Approximate values from a learned model for materials that may not exist (not calculations)

## Gd2TeO6 in P212121, (101) surface, from the bulk band edges
ML-HSE06 results
ionization energy: 7.4 eV

## NiAlO(NpO4) in Pnma, (001) surface, from the bulk band edges
ML-r²SCAN+U results
ionization energy: 6.0 eV

## Sr3Tl2O5F2 in #139, (105) facet, from the bulk band edges
ML-r²SCAN results
ionization energy: 4.4 eV

## gallium aluminum arsenide Ga3AlAs4 in #215, (100) facet, from the bulk band edges
ML-HSE06 results
ionization energy: 5.1 eV

## copper molybdenum gold chloride CuMo2AuCl12 in #46, (110) facet, from the bulk band edges
ML-HSE06 results
ionization energy: 7.5 eV

## argyrodite Li6O(PO4)Cl, (110) facet, from the bulk band edges
ML-r²SCAN results
ionization energy: 6.3 eV

## thortveitite-type copper diarsenate, (10-1) facet, from the bulk band edges
ML-HSE06 results
ionization energy: 8.6 eV

## Ra2CoNbO6 in Fm-3m, (111) surface, from the bulk band edges
ML-HSE06 results
ionization energy: 5.3 eV